In place of calculations or measurements, all entries below give a machine-learned model's estimate of what the named method would yield. Some random noise has been added.

Applied to Ru(0001) on PdCoO<sub>2</sub>(01-12) (delafossite type) with an amount of manganese equivalent to 0.42 ML where the two meet (remark: not checked against measurements), ML-DFT-r2SCAN gives the relaxed work of separation (cost per unit area of detaching the film, with the impurity on the more favourable face) as 2.4 J m⁻².
At the ML-DFT-HSE06 level, the total neutral-cluster binding energy for a complex of one vacancy and three N on adjoining lattice sites in α-Ge is 5.0 eV.
Here the interfacial work of separation for an overlayer of Au(111) on BaO(001) (rock salt type) with an amount of carbon equivalent to 1/3 ML at the buried interface (remark: this method failed a lab check: a work of adhesion's change between two substrates) is given by ML-r²SCAN+rVV10 as about 0.89 J m⁻².
Method: ML-DFT-r2SCAN; property: dopant segregation energy; structure: the aluminum-on-Si substitution at the Si(001) face beneath a layer of TaNi<sub>3</sub> (remark: an idealized interface); value: -1.3 eV.
As for the Ru(0001)/Zr-terminated CaZrO<sub>3</sub>(010) (orthorhombic perovskite type) boundary decorated with 3.1e14 atoms/cm² of oxygen (remark: not checked against measurements), the relaxed work of separation (impurity left on the energetically preferred surface) with ML-DFT-r2SCAN comes out at 0.9 J m⁻².
The short answer is that the ML-DFT-HSE06 interstitial binding energy (relative to the existing neutral cluster and a distant neutral interstitial, positive if bound) for the defect in diamond-cubic germanium (Fd-3m) made by adding a single platinum interstitial to the vacancy-centred Te2V cluster is 2.2 eV.
Method: ML-DFT-HSE06; property: binding energy (positive if they attract) (between neutral defects); structure: the complex formed by a Br-on-O substitution and a Re-on-Si substitution in zircon-type HfO4Si; value: 5.61 eV.
